Learned estimates of DFT results for possibly hypothetical materials (not calculations)

With an ML model of a learned potential, we obtain for glassy GeSbTe (atomic ratio Ge:Sb:Te = 19:29:52) a mass per unit volume of 5.85 g cm⁻³. Calculations on interstitial Ge in Ga2GeS in I-42d with ML-HSE06 (remark: further charges may be stable) yield a (+/0) charge transition level above the VBM of 0.90 eV. Calculations on a tantalum atom occupying an arsenic lattice site (TaAs) in triclinic PdCo<sub>2</sub>AsO<sub>4</sub> in P1 (growth conditions most conducive to defect formation) with ML-r2SCAN with HSE06 band edges (remark: further charges may be stable) yield a defect formation energy at mid-gap of 1.88 eV. Calculations on Bi in Cu at 400 K with ML-r2SCAN yield a GB segregation free energy of -1.05 eV. With an ML model of the study of adsorption in HSE06+D4 (starting from r2SCAN's structures), we obtain for the (110) tetragonal Ru<sub>2</sub>BiO<sub>5</sub> surface in P4/mmm a HSE06-D4 adsorption energy of CO of -1.79 eV. Calculations on the (010) monoclinic W<sub>2</sub>TaKS<sub>3</sub> surface in P2<sub>1</sub>/m with ML-r2SCAN+rVV10 yield a work function Φ of 2.90 eV. Calculations on Ca2AgSn8 in P4/mmm with ML-r2SCAN yield an electrical resistivity at 300 K of 40.1 μΩ cm. Calculations on cubic Ga<sub>3</sub>Np in Pm-3m with ML-PBEsol with spin–orbit coupling yield an electrical resistivity at 300 K of 29.8 μΩ cm. With ML-HSE06, we obtain for the (110) tetragonal AmFr<sub>2</sub>Cl<sub>6</sub> surface in I4/mmm (from the bulk band edges) an ionization potential (IP) of 7.62 eV. With ML-r2SCAN, we obtain for the largely disordered WTi/a-HfSiO<sub>4</sub> interface, interfacial oxygen 2 nm⁻² (remark: a learned potential made the glass) an ideal work of separation with unrelaxed surfaces of 2.71 J m⁻². Calculations on Se/Re site exchange in cubic ReAg<sub>3</sub>O<sub>4</sub>Se in P2<sub>1</sub>3 (charge: 0) with ML-r2SCAN yield an energy cost of swapping two nearby atoms of 4.34 eV. Calculations on a neutral N vacancy in TaSi2N4 in R3m (N-rich) with ML-r2SCAN yield an E<sub>f</sub> of 3.71 eV. With ML-r2SCAN+rVV10, we obtain for the orthorhombic V<sub>6</sub>Si<sub>5</sub>(110)/tetragonal MoO<sub>2</sub>(101) interface (remark: this method failed a lab check) a W<sub>sep</sub> of 3.05 J m⁻². With ML-r2SCAN, we obtain for NiGa on AlN(000-1) an energy per unit interface area of 1.87 J m⁻². With ML-HSE06, we obtain for a tungsten atom occupying a tantalum lattice site (WTa) in monoclinic yttrium orthotantalate in P2/c (remark: further charges may be stable) a (0/−) charge transition level above the VBM of 4.64 eV. Calculations on cubic CsTi<sub>2</sub>P<sub>3</sub>O<sub>12</sub> in P2<sub>1</sub>3 with ML-r2SCAN yield a predicted VBM–CBM gap of 3.43 eV. Calculations on amorphous silicon hafnium oxynitride (Si<sub>0.79</sub>Hf<sub>0.21</sub>O<sub>0.8</sub>N<sub>0.8</sub>) with ML-r2SCAN with HSE06's shift (remark: a learned potential made the glass; this method failed a lab check) yield a predicted Tauc-plot optical bandgap of 4.15 eV. With ML-HSE06, we obtain for phosphorus on the tin site (PSn) in orthorhombic Sn<sub>2</sub>Ca<sub>5</sub>P<sub>6</sub> in Pbam (remark: further charges may be stable) a (0/−) charge transition level above the VBM of 0.88 eV. With ML-r2SCAN, we obtain for glassy Mg<sub>37.1</sub>Ta<sub>6.3</sub>Si<sub>1.3</sub>O<sub>55.4</sub> (remark: a learned potential made the glass) an E<sub>form</sub> of -2.85 eV per atom. Calculations on the (010) orthorhombic ZrK<sub>2</sub>Se<sub>3</sub> surface in Cmc2<sub>1</sub> with ML-r2SCAN+rVV10 yield an ionization potential (IP) of 4.27 eV. Calculations on Zn4(P2S6)3 in C2/m (temperature: 300) with ML-r2SCAN+rVV10 yield a r2SCAN-BTE orientationally averaged lattice thermal conductivity at 300 K in the isotopically pure limit of 1.61 W/(m·K). With ML-r2SCAN, we obtain for the (11-20) surface of CaGa3N3 in R3m an ionization potential (IP) of 3.96 eV. Calculations on orthorhombic InUMnB<sub>2</sub> in Amm2 with ML-r2SCAN yield a shear modulus μ of 77 GPa. With ML-r2SCAN+rVV10, we obtain for amorphous Hf39Ag20Ga7S34 (remark: a learned potential made the glass) a density (d) of 10.00 g cm⁻³. With ML-RPBE, we obtain for the (100) surface of GaZr6N8 in Fm-3m a ΔE_CO* (RPBE) of -1.01 eV. Calculations on monoclinic C<sub>8</sub>H<sub>6</sub>Br<sub>2</sub>Li<sub>2</sub>N<sub>4</sub> in P2<sub>1</sub>/c with ML-r2SCAN+rVV10 yield an effective hole mass of 4.8 m0. With ML-r2SCAN+rVV10, we obtain for MgAu2S2 in P-1 an effective hole mass of 0.62 m0. With ML-r2SCAN with HSE06's shift, we obtain for glassy Nb<sub>18.3</sub>Ti<sub>7.7</sub>W<sub>2.1</sub>Si<sub>1.5</sub>O<sub>70.4</sub> (remark: a learned potential made the glass; this method failed a lab check) a predicted Tauc-plot optical bandgap of 4.10 eV. Calculations on F vacancy in Lu(TeO3)F in P21/m with ML-DD-RSH-CAM (remark: further charges may be stable) yield a (+/0) charge transition level above the VBM of 4.96 eV. With ML-r2SCAN+U, we obtain for trigonal PdAlFeO<sub>6</sub> in P-31c a shear modulus μ of 101 GPa. Calculations on orthorhombic Fe<sub>4</sub>Lu<sub>3</sub>Y<sub>3</sub>Se<sub>4</sub> in Amm2 with ML-r2SCAN+rVV10 yield a shear modulus μ of 47.7 GPa. With an ML model of the study of adsorption in HSE06 (starting from r2SCAN+rVV10's structures), we obtain for the (100) monoclinic SRO214 surface in P2<sub>1</sub>/c a S adsorption energy (HSE06) of -0.25 eV.